cubic La<sub>7</sub>Ag<sub>36</sub>Te<sub>22</sub> in Fm-3m, #225, neutral Va<sub>La</sub>, La-rich
functional: ML-r2SCAN+rVV10
unrelaxed formation energy: 3.56 eV

monoclinic Ce<sub>5</sub>Gd<sub>15</sub>Te<sub>4</sub>Pt<sub>12</sub> in C2/m, #12
functional: ML-r²SCAN
bulk over shear modulus: 2.65

tetragonal ordered In<sub>0.5</sub>Al<sub>0.5</sub>Sb in P-4m2, #115, Va<sub>Sb</sub>, in the growth that favours it most
functional: ML-r2SCAN+rVV10 with HSE06 band edges
remark: further charges may be stable
formation energy with Fermi level at valence band top (charge -1): 3.04 eV

triclinic V<sub>2</sub>OF<sub>8</sub> in P1, #1
functional: ML-HSE
reflectance below the gap: 0.0551